Estimated by a model fitted to DFT

Calculations on Pm-3m HoRh(100) on Im-3m Ta(110) with estimated r²SCAN+rVV10 yield an interfacial work of separation of 4.69 J/m2.
With estimated r²SCAN+rVV10, we obtain for cubic MgPd(100) grown on tetragonal RbAlF4(001) (remark: this method failed a lab check: work of separation) an interfacial work of separation of 0.21 J/m2.
Calculations on TaN(10-10) (P-62m) grown on oP10-CrB4(100) with estimated r²SCAN+rVV10 yield an interfacial work of separation of 6.74 J/m2.
With estimated r²SCAN+rVV10, we obtain for monoclinic TiO(201) grown on tetragonal Sm2O2Te(103) (remark: this method failed a lab check: work of separation) an interfacial work of separation of 2.11 J/m2.
Calculations on orthorhombic Cu2GeTe3(121) grown on monoclinic TaSb2(10-1) with estimated r²SCAN+rVV10 yield an interfacial work of separation of 0.75 J/m2.
Calculations on P63/mmc Ru(0001) on I-42d ZnSnP2(101) with estimated r²SCAN+rVV10 (remark: this method failed a lab check: work of separation) yield an interfacial work of separation of 2.7 J/m2.
With estimated r²SCAN+rVV10, we obtain for rhombohedral Ni3C(01-12) grown on trigonal SrGeTeO6(0001) (remark: this method failed a lab check: work of separation) an interfacial work of separation of 1.24 J/m2.
With estimated r²SCAN+rVV10, we obtain for rhombohedral YI3(0001) grown on cubic ZnS(111)A an interfacial work of separation of 0.48 J/m2.
With estimated r²SCAN+rVV10, we obtain for fcc Th(110) grown on TaN(11-20) (P-6m2) an interfacial work of separation of 4.06 J/m2.
With estimated r²SCAN+rVV10, we obtain for tetragonal Nb3Si(100) grown on rhombohedral HgIn(01-12) an interfacial work of separation of 2.27 J/m2.
With estimated r²SCAN+rVV10, we obtain for Cu3Au(111) on a W5Si3-type W5Si3(101) substrate (remark: this method has passed no lab check, and failed one on pairs that react) an interfacial work of separation of 3.39 J/m2.
With estimated r²SCAN+rVV10, we obtain for P-4m2 InGaAs2(001) [zincblende (100)] on P-43n Ag3PO4(100) an interfacial work of separation of 1.44 J/m2.
Calculations on SnSe(100) (Pnma) grown on hexagonal CaIn2P2(10-12) with estimated r²SCAN+rVV10 yield an interfacial work of separation of 0.86 J/m2.
Calculations on Pm-3m CoAl(110) on P63/mmc LiO(11-20) with estimated r²SCAN+rVV10 (remark: this method failed a lab check: work of separation) yield an interfacial work of separation of 3.5 J/m2.
Calculations on D03 Fe3Si(100) grown on cubic Si(100) with estimated r²SCAN+rVV10 (remark: this method failed a lab check: work of separation) yield an interfacial work of separation of 4.4 J/m2.
Calculations on orthorhombic Ca2SnO4(010) grown on cubic NaCl(110) with estimated r²SCAN+rVV10 yield an interfacial work of separation of 0.74 J/m2.